Rough figures, taken from calculations and perturbed at random

hafnium oxide (HfO<sub>2</sub>) [Pca2<sub>1</sub>], vacancy–H defect pair (V<sub>Hf</sub>–H<sub>i</sub>)
functional: approximate HSE06 hybrid DFT
remark: the host may rearrange around v_Hf–H_i(0)
(0/1-) level relative to the valence band maximum: 1.44 eV

yttrium oxide (Y<sub>2</sub>O<sub>3</sub>) [Ia-3], Fe interstitial migration, bixbyite, neutral charge state, unpaired electrons: 2
functional: approximate r2SCAN meta-GGA
migration barrier for 3D percolation: 0.37 eV

hafnium silicate (HfSiO<sub>4</sub>) [I4<sub>1</sub>/amd], F–Si defect pair (F<sub>O</sub>–Si<sub>Hf</sub>)
functional: approximate HSE06 hybrid DFT
E<sub>b</sub> (F<sub>O</sub><sup>1+</sup> + Si<sub>Hf</sub><sup>1+</sup> → (F<sub>O</sub>–Si<sub>Hf</sub>)<sup>2+</sup>, > 0 is attractive): 1.04 eV

4H-silicon carbide [P6<sub>3</sub>mc], Ti–vacancy defect pair (Ti<sub>Si</sub>–V<sub>C</sub>)
functional: approximate HSE06 hybrid DFT
E<sub>b</sub> (Ti<sub>Si</sub><sup>0</sup> + V<sub>C</sub><sup>0</sup> → (Ti<sub>Si</sub>–V<sub>C</sub>)<sup>0</sup>, > 0 is attractive): 2.12 eV

zirconia (ZrO<sub>2</sub>) [P2<sub>1</sub>/c], In interstitial migration, monoclinic, 1+ charge state
functional: approximate r2SCAN meta-GGA
barrier to migration along the (1 0 0) plane: 2.46 eV

gallium nitride (GaN) [P6<sub>3</sub>mc], vacancy-mediated Mg diffusion on the Ga sublattice, wurtzite, 4- charge state
functional: approximate HSE06 hybrid DFT
remark: The guest and the vacancy have formal charges of one sign, so they may repel, and be kept together only by the definition
barrier to migration along the (0 0 1) plane: 2.04 eV

diamond-cubic germanium, Ga–vacancy pair (Ga<sub>Ge</sub>–V<sub>Ge</sub>)
functional: approximate HSE06 hybrid DFT
E<sub>b</sub> (Ga<sub>Ge</sub><sup>1-</sup> + V<sub>Ge</sub><sup>0</sup> + h⁺ → (Ga<sub>Ge</sub>–V<sub>Ge</sub>)<sup>0</sup>, > 0 is attractive): 0.58 eV

zinc-blende SiGe [F-43m], P–vacancy defect pair (P<sub>Ge</sub>–V<sub>Si</sub>), an ordered alloy
functional: approximate HSE06 hybrid DFT
E<sub>b</sub> (neutral defects, > 0 is attractive): 1.69 eV

wurtzite aluminum nitride, C–Ti defect pair (C<sub>N</sub>–Ti<sub>Al</sub>)
functional: approximate HSE06 hybrid DFT
E<sub>b</sub> (C<sub>N</sub><sup>0</sup> + Ti<sub>Al</sub><sup>1+</sup> → (C<sub>N</sub>–Ti<sub>Al</sub>)<sup>1+</sup>, > 0 is attractive): 0.35 eV

theta-alumina, N–N defect pair (N<sub>O</sub>–N<sub>O</sub>)
functional: approximate HSE06 hybrid DFT
(3+/2+) level relative to the valence band maximum: 0.99 eV

disilicon dinitride oxide (Si<sub>2</sub>N<sub>2</sub>O) [Cmc2<sub>1</sub>], S interstitial migration, orthorhombic, neutral charge state
functional: approximate r2SCAN meta-GGA
[0 0 1] migration barrier: 0.31 eV

beryllium oxide (BeO) [P6<sub>3</sub>mc], Pd interstitial migration, wurtzite, neutral charge state
functional: approximate HSE06 hybrid DFT
barrier to migration along the (0 0 1) plane: 0.33 eV

A-lanthanum oxide, F–vacancy defect pair (F<sub>O</sub>–V<sub>O</sub>)
functional: approximate HSE06 hybrid DFT
E<sub>b</sub> (F<sub>O</sub><sup>1-</sup> + V<sub>O</sub><sup>0</sup> → (F<sub>O</sub>–V<sub>O</sub>)<sup>1-</sup>, > 0 is attractive): 0.36 eV

β-silicon nitride, Ge–Ti defect pair (Ge<sub>Si</sub>–Ti<sub>Si</sub>)
functional: approximate HSE06 hybrid DFT
E<sub>b</sub> (neutral defects, > 0 is attractive): 0.93 eV

germanium dioxide (GeO<sub>2</sub>) [P3<sub>1</sub>21], Mg interstitial migration, α-quartz, 2+ charge state
functional: approximate HSE06 hybrid DFT
[0 0 1] migration barrier: 0.06 eV

HZO (HfZrO<sub>4</sub>) [Pc], In interstitial migration, ordered ferroelectric, 1+ charge state
functional: approximate HSE06 hybrid DFT
[1 0 0] migration barrier: 1.29 eV

periclase (magnesium oxide), B–vacancy defect pair (B<sub>Mg</sub>–V<sub>O</sub>)
functional: approximate HSE06 hybrid DFT
remark: B_Mg–v_O can rearrange into a lower defect; some electrons of B_Mg(-2) may be the host's own
E<sub>b</sub> (Fermi energy at the conduction band edge, > 0 is attractive): 0.81 eV

diamond cubic silicon, Bi–vacancy pair (Bi<sub>Si</sub>–V<sub>Si</sub>)
functional: approximate HSE06 hybrid DFT
E<sub>b</sub> (Bi<sub>Si</sub><sup>1+</sup> + V<sub>Si</sub><sup>1-</sup> → (Bi<sub>Si</sub>–V<sub>Si</sub>)<sup>0</sup>, > 0 is attractive): 1.95 eV

zircon (ZrSiO<sub>4</sub>), P–P defect pair (P<sub>Si</sub>–P<sub>Si</sub>)
functional: approximate HSE06 hybrid DFT
E<sub>b</sub> (neutral defects, > 0 is attractive): 1.05 eV

zinc-blende GaSb [F-43m], Te on Sb's site next to a vacancy of Sb
functional: approximate HSE06 hybrid DFT
remark: Te_Sb–v_Sb(0) can rearrange into a lower defect; the host may rearrange around Te_Sb–v_Sb(0); Te_Sb–v_Sb can rearrange into a lower defect; v_Sb can rearrange into a lower defect
E<sub>b</sub> (neutral defects, > 0 is attractive): 0.94 eV

hexagonal boron nitride, Si–vacancy defect pair (Si<sub>B</sub>–V<sub>B</sub>)
functional: approximate HSE06 hybrid DFT
remark: Si_B–v_B(-3) may not be converged; Si_B–v_B(-4) may not be converged; at or just beyond a band edge in HSE06
(3-/4-) level relative to the valence band maximum: 5.93 eV

aluminum arsenide (AlAs) [F-43m], Ca interstitial migration, zinc-blende, 2+ charge state
functional: approximate r2SCAN meta-GGA
migration barrier for 3D percolation: 1.25 eV

cubic boron arsenide [F-43m], Be–vacancy defect pair (Be<sub>B</sub>–V<sub>B</sub>)
functional: approximate HSE06 hybrid DFT
E<sub>b</sub> (Be<sub>B</sub><sup>1-</sup> + V<sub>B</sub><sup>0</sup> + h⁺ → (Be<sub>B</sub>–V<sub>B</sub>)<sup>0</sup>, > 0 is attractive): 0.55 eV

rutile tin dioxide, N–Ta defect pair (N<sub>O</sub>–Ta<sub>Sn</sub>)
functional: approximate HSE06 hybrid DFT
E<sub>b</sub> (Fermi energy at the conduction band edge, > 0 is attractive): 0.89 eV

cubic gallium phosphide, O–Si defect pair (O<sub>P</sub>–Si<sub>Ga</sub>)
functional: approximate HSE06 hybrid DFT
E<sub>b</sub> (Fermi energy at the valence band edge, > 0 is attractive): -0.19 eV

CaF2 [Fm-3m], O migration by the vacancy mechanism, fluorite-type, on F's site, paired with a vacancy of F, charge 0
functional: approximate r2SCAN meta-GGA
migration barrier for 3D percolation: 0.63 eV

alpha-tin monoxide, In–Na defect pair (In<sub>Sn</sub>–Na<sub>Sn</sub>)
functional: approximate HSE06 hybrid DFT
E<sub>b</sub> (In<sub>Sn</sub><sup>1-</sup> + Na<sub>Sn</sub><sup>1-</sup> + 2 h⁺ → (In<sub>Sn</sub>–Na<sub>Sn</sub>)<sup>0</sup>, > 0 is attractive): -0.36 eV

InGaAs<sub>2</sub> [P-4m2], Mn interstitial migration, ordered zinc-blende, 2+ charge state, unpaired electrons: 5
functional: approximate HSE06 hybrid DFT
barrier to migration along the (0 0 1) plane: 1.07 eV

scandium oxide (Sc<sub>2</sub>O<sub>3</sub>) [Ia-3], Zn interstitial migration, bixbyite, neutral charge state
functional: approximate HSE06 hybrid DFT
migration barrier for 3D percolation: 0.89 eV

diamond (carbon), S–S defect pair (S<sub>C</sub>–S<sub>C</sub>)
functional: approximate HSE06 hybrid DFT
E<sub>b</sub> (neutral defects, > 0 is attractive): 1.43 eV

zinc-blende cadmium telluride, Ag–Cl defect pair (Ag<sub>Cd</sub>–Cl<sub>Te</sub>)
functional: approximate HSE06 hybrid DFT
E<sub>b</sub> (Fermi energy at the valence band edge, > 0 is attractive): 0.56 eV